Machine-learning estimates, not calculations

| Compound | Symmetry | System | Theory | Result |
|---|---|---|---|---|
| HfZrO4 (hafnium zirconium oxide) | Pc | C dopant on a Hf site paired with a La dopant on a Hf site, an ordered alloy | estimated HSE | association energy (positive if bound) for Fermi level in the middle of the gap 0.83 eV |
| theta-Al2O3 | - | Y dopant on an Al site paired with an interstitial F atom | ML-HSE | association energy (positive if bound) for Fermi level at the valence band maximum 0.47 eV |